Machine-learning estimates, not calculations

Task: estimate the ML-HSE06 result for the S–Cl complex (S_N–Cl_i) in c-BN.
Answer: binding energy (energy released on pairing) for Fermi energy at the conduction band edge 1.18 eV

Q: What does estimated HSE06 give for Ti on In's site next to a vacancy of In in zinc-blende InP [F-43m]?
A: The binding energy (energy released on pairing) for Fermi energy at the valence band edge is 0.18 eV.

Q: What does ML-HSE06 give for the Ti–Cl complex (Ti_Mg–Cl_i) in B1 MgO?
A: The binding energy (energy released on pairing) for Fermi energy at the valence band edge is -0.75 eV.

Task: estimate the surrogate HSE06 result for the Co–Co complex (Co_i–Co_i) in Si-I.
Answer: binding energy (energy released on pairing) for Co_i^{0} + Co_i^{0} → (Co_i-Co_i)^{0} 0.52 eV